These calculated values have been blurred a little, so none is exact

1. tetragonal SrTiO3 (space group I4/mcm), W_i migration, net charge +6: approximate r2SCAN (remark: In r2SCAN a form with the displaced host atom further from the guest, or the host further rearranged, lies up to 0.1 eV below the lowest compact form) migration barrier (in all three dimensions) 3.84 eV
2. monoclinic HfO2 (space group P2_1/c), diffusion of oxygen-site nitrogen via oxygen vacancies, singly negative: approximate r2SCAN migration barrier (along [0 1 0]) 3.11 eV
3. Ru (space group P63/mmc), Pd migration by the vacancy mechanism, hcp, on Ru's site, paired with a vacancy of Ru: approximate r2SCAN migration barrier (in all three dimensions) 2.7 eV
4. wurtzite ZnO (space group P6_3mc), Li_i migration, singly positive: approximate r2SCAN migration barrier (along [0 0 1]) 0.56 eV
5. Al2O3 (space group R-3c), N migration by the interstitial mechanism, corundum, charge -3: approximate HSE06 migration barrier (in all three dimensions) 2.21 eV
6. hcp Ti (space group P6_3/mmc), diffusion of titanium-site zinc via titanium vacancies: approximate r2SCAN migration barrier (within the (0 0 1) plane) 1.18 eV
7. bulk 2H-WSe2 (space group P6_3/mmc), Al_i migration, singly positive: approximate HSE06 migration barrier (within the (0 0 1) plane) 0.9 eV
8. bulk 2H-WS2 (space group P6_3/mmc), Zn_i migration, doubly positive: approximate r2SCAN migration barrier (within the (0 0 1) plane) 0.16 eV